ML estimates for possibly hypothetical materials (not first-principles results)

ThH2Te [Pmmn] was studied in ML-r2SCAN shifted to the HSE06 gap, where its theoretical maximum power conversion efficiency of a 0.5 μm thick solar cell from direct absorption equals 17.0 %.
Within ML-r2SCAN shifted to the HSE06 gap, Ac2LaSi2GeH6 [Pmmn] is found to have a theoretical maximum power conversion efficiency of a 0.5 μm thick solar cell from direct absorption of 10.4 %.
Within ML-r2SCAN shifted to the HSE06 gap, Mo2NaSbO8 [R-3] is found to have a theoretical maximum power conversion efficiency of a 0.5 μm thick solar cell from direct absorption of 0.6 %.
Within ML-r2SCAN shifted to the HSE06 gap, WNb12O33 [C2] is found to have a theoretical maximum power conversion efficiency of a 0.5 μm thick solar cell from direct absorption of 0.0 %.
Cu2Al3TbB6O18 [I-42m] was studied in ML-r2SCAN shifted to the HSE06 gap, where its theoretical maximum power conversion efficiency of a 0.5 μm thick solar cell from direct absorption equals 15.9 %.
PbRuBr6 [C2/c] was studied in ML-r2SCAN+rVV10 shifted to the HSE06 gap, where its theoretical maximum power conversion efficiency of a 0.5 μm thick solar cell from direct absorption equals 28.0 %.
LiTl2LuF6 [I4/m] was studied in ML-r2SCAN shifted to the HSE06 gap, where its theoretical maximum power conversion efficiency of a 0.5 μm thick solar cell from direct absorption equals 0.0 %.
BiSnTlF7 [R-3] was studied in ML-r2SCAN shifted to the HSE06 gap, where its theoretical maximum power conversion efficiency of a 0.5 μm thick solar cell from direct absorption equals 0.5 %.
MoTbYO6 [P-31c] was studied in ML-r2SCAN shifted to the HSE06 gap, where its theoretical maximum power conversion efficiency of a 0.5 μm thick solar cell from direct absorption equals 0.3 %.
Within ML-r2SCAN shifted to the HSE06 gap, YRbO2 [R-3m] is found to have a theoretical maximum power conversion efficiency of a 0.5 μm thick solar cell from direct absorption of 0.0 %.
W2PbCaO8 [I-4] was studied in ML-r2SCAN shifted to the HSE06 gap, where its theoretical maximum power conversion efficiency of a 0.5 μm thick solar cell from direct absorption equals 0.0 %.
TiAg2BaSe4 [I222] was studied in ML-r2SCAN+rVV10 shifted to the HSE06 gap, where its theoretical maximum power conversion efficiency of a 0.5 μm thick solar cell from direct absorption equals 21.8 %.
Within ML-r2SCAN+rVV10 shifted to the HSE06 gap, Sn7H5O2Cl [P-1] is found to have a theoretical maximum power conversion efficiency of a 0.5 μm thick solar cell from direct absorption of 19.2 %.
Within ML-r2SCAN+U shifted to the HSE06 gap, FeTlF5 [C2/m] is found to have a theoretical maximum power conversion efficiency of a 0.5 μm thick solar cell from direct absorption of 4.3 %.
SnW3P6O24 [P1] was studied in ML-r2SCAN+U shifted to the HSE06 gap, where its theoretical maximum power conversion efficiency of a 0.5 μm thick solar cell from direct absorption equals 18.5 %.
Within ML-r2SCAN+rVV10 shifted to the HSE06 gap, HfPdBi2Se6 [P-3m1] is found to have a theoretical maximum power conversion efficiency of a 0.5 μm thick solar cell from direct absorption of 21.4 %.
BiK5O4 [P21/c] was studied in ML-r2SCAN shifted to the HSE06 gap, where its theoretical maximum power conversion efficiency of a 0.5 μm thick solar cell from direct absorption equals 1.3 %.
ordered Ca5MnTe4.5S1.5 [P321] was studied in ML-r2SCAN+rVV10 shifted to the HSE06 gap, where its theoretical maximum power conversion efficiency of a 0.5 μm thick solar cell from direct absorption equals 6.3 %.
Sn16H28MnN10O10 [P-1] was studied in ML-r2SCAN+rVV10 shifted to the HSE06 gap, where its theoretical maximum power conversion efficiency of a 0.5 μm thick solar cell from direct absorption equals 8.1 %.
MnBiAgS3 [P212121] was studied in ML-r2SCAN shifted to the HSE06 gap + spin-orbit coupling, where its theoretical maximum power conversion efficiency of a 0.5 μm thick solar cell from direct absorption equals 24.0 %.
KO2 [Pnnm] was studied in ML-r2SCAN shifted to the HSE06 gap, where its theoretical maximum power conversion efficiency of a 0.5 μm thick solar cell from direct absorption equals 5.2 %.
C6H6BrCdNO3 [P-1] was studied in ML-r2SCAN+rVV10 shifted to the HSE06 gap, where its theoretical maximum power conversion efficiency of a 0.5 μm thick solar cell from direct absorption equals 0.0 %.
Within ML-r2SCAN shifted to the HSE06 gap, VInF4 [C2/c] is found to have a theoretical maximum power conversion efficiency of a 0.5 μm thick solar cell from direct absorption of 12.5 %.
GaSm4Ba2KS10 [P-1] was studied in ML-r2SCAN+rVV10 shifted to the HSE06 gap, where its theoretical maximum power conversion efficiency of a 0.5 μm thick solar cell from direct absorption equals 2.3 %.